Properties predicted by machine learning for materials that may not exist

Formula; Symmetry; Method; Cohesive energy (E_coh) [eV atom⁻¹]
CaAl₃Cu₈ intermetallic; R3m; ML-DFT-r2SCAN; 3.81
BaWS4; C2; ML-DFT-r2SCAN; 4.87
calcium palladium zinc silicide Ca₂Pd₄ZnSi₃; P4̄m2; ML-DFT-r2SCAN; 4.34
Zr₂SiSn₂; P6̄m2; ML-DFT-r2SCAN; 4.93
VPd₂Al₃ intermetallic; P4/mmm; ML-DFT-r2SCAN; 4.60
magnesium indium telluride Mg₃InTe₄; R3̄m; ML-DFT-r2SCAN; 2.90
La₄Pt₃In intermetallic; Pmm2; ML-DFT-r2SCAN; 5.47
C₁₀H₁₁NO₂; P1̄; ML-DFT-r2SCAN; 4.87
NRh₁₂Ga₆; R3̄m; ML-DFT-r2SCAN; 5.03
BaSrAl₂Co₄P₂; P4/nmm; ML-DFT-r2SCAN; 4.28
ZnTe2OsSe2; P1; ML-DFT-r2SCAN; 3.45
silver tungsten selenide AgW₇Se₁₆; Cm; ML-r2SCAN+rVV10; 4.92
cesium potassium lithium oxide CsK₂LiO₂; Pnnm; ML-r2SCAN+rVV10; 3.06
lanthanum zinc platinum silicide La₂Zn₃PtSi₄; P4̄m2; ML-DFT-r2SCAN; 4.28
lead carbide PbC; Pma2; ML-r2SCAN+rVV10; 5.09
niobium iron germanide Nb₃Fe₃Ge; Pmmm; ML-DFT-r2SCAN; 5.48
Rb₂AsIO₆; P2₁/c; ML-DFT-r2SCAN; 3.51
Mn2SiO5; Pnnm; ML-r2SCAN+rVV10; 5.66
La₂₄PdRh₇Au₄ intermetallic; P3̄1m; ML-DFT-r2SCAN; 4.75
Sr(NH3)2Br2; C2/m; ML-r2SCAN+rVV10; 3.53
hafnium beryllium molybdenum nitride HfBeMo₂N₆; P4/mmm; ML-r2SCAN+rVV10; 5.74
Mg3SeP; P3m1; ML-r2SCAN+rVV10; 3.19
InGaSb2PtRh3; Pmm2; ML-r2SCAN+rVV10; 4.87
Ta2MnAlCo9Au; P6/mmm; ML-DFT-r2SCAN; 5.03